At the ML-r²SCAN level, TaMnLaCaO₆ in P1̄, No. 2 (at a temperature of 300 K) shows an isotopically pure lattice thermal conductivity of 3.1 W/(m K).
At the ML-r²SCAN+rVV10 level, the (001) surface plane of LiCsCN₂ in P4/nmm, No. 129 shows an ionization energy of 2.4 eV.
According to ML-r²SCAN+rVV10, amorphous Y47Hf23Zr21Si9 oxide (remark: a learned potential made the glass) has a density of 6.1 g/cm³.
According to ML-r²SCAN+rVV10, 1L-h-BN on a Mo(110) electrode has a unrelaxed work of separation of 1.3 J/m².